tetragonal Be₂V₂Ag₅Sb₆Au₅ (P4/m) by ML-r2SCAN+rVV10 -> compression modulus 90 GPa
KSi2Sb12Ir2 (P4/nmm) by ML-r2SCAN -> compression modulus 53 GPa
orthorhombic Bi₃₅Zr₂₄La₈Cs₄As₅ (Fmmm) by ML-r2SCAN+rVV10 -> compression modulus 39.2 GPa
ThTe (Fm-3m) by ML-r2SCAN -> compression modulus 86 GPa
triclinic TaCaNa₃O₅ (P-1) by ML-r2SCAN+U -> compression modulus 86 GPa
tetragonal AgAs₄ (P4₁2₁2) by ML-r2SCAN -> compression modulus 51.3 GPa
IrRu2B (Cmcm) by ML-PBEsol -> compression modulus 343 GPa
monoclinic Cu₃Al₉Sc₂P₄O₃₂ (C2) by ML-r2SCAN -> compression modulus 171 GPa
orthorhombic SnTi₂Sc (Cmcm) by ML-r2SCAN -> compression modulus 92 GPa
Sr2V13AgOsO22 (I4/mmm) by ML-r2SCAN -> compression modulus 190 GPa
tetragonal Cu₂V (I4/mmm) by ML-r2SCAN -> compression modulus 151 GPa
orthorhombic IrCo₄ (Fmmm) by ML-r2SCAN -> compression modulus 227 GPa